A fitted model's guesses for possibly hypothetical materials

At the ML-RPBE level, the (110) surface of scandium manganese carbide Sc₂MnC₃ in Pbam shows a DFT-RPBE adsorption energy E_ads of S of -2.64 eV.
According to an ML model of the study of adsorption in HSE06+D4 (starting from r2SCAN's structures), a Zr₂Mo₆Nb₆Mg₄C₉(001) slab in C2/m has a HSE06+D4 adsorption energy of carbon of 3.67 eV.
At the ML-RPBE level, the (010) surface of YAu4Ge2 in Cmmm shows a DFT-RPBE adsorption energy E_ads of N of 1.64 eV.
According to an ML model of the study of adsorption in HSE06 (starting from r2SCAN's structures), the (110) surface of KBi2O6 in P42/mnm has a H adsorption energy (HSE06) of -2.87 eV.
According to ML-r2SCAN, a Te₅F₁₀Au₃(01-13) slab in P-3m1 has an adsorption energy E_ads of S at the r2SCAN level of 0.21 eV.
At the ML model of the study of adsorption in HSE06+D4 (starting from r2SCAN+rVV10's structures) level, the (010) surface of AlGa3B12As16 in Pca21 shows a HSE06+D4 adsorption energy of hydrogen of -0.07 eV.
At the ML-RPBE level, the (111) surface of FeAg3 in Pm-3m shows a DFT-RPBE adsorption energy E_ads of H of -0.12 eV.
At the ML model of the study of adsorption in HSE06 (starting from r2SCAN's structures) level, the (211) surface of AgGd in Pm-3m shows a H adsorption energy (HSE06) of -0.81 eV.
At the ML-RPBE level, the (100) surface of erbium hafnium zirconium carbide ErHf₂Zr₃C₅ in Pmmm shows a DFT-RPBE adsorption energy E_ads of N of -2.38 eV.
According to ML-RPBE, the (010) surface of Eu4MgC3B2 in Pnma has an OH adsorption energy using the revised PBE functional of Hammer, Hansen and Nørskov of -1.82 eV.
According to ML-RPBE, an intermetallic Ru₄Sn(001) slab in Fmmm has a DFT-RPBE adsorption energy E_ads of O of 0.71 eV.
According to ML-RPBE, an intermetallic ZrSn₂V₃(201) slab in P4/mmm has a DFT-RPBE adsorption energy E_ads of N of -1.84 eV.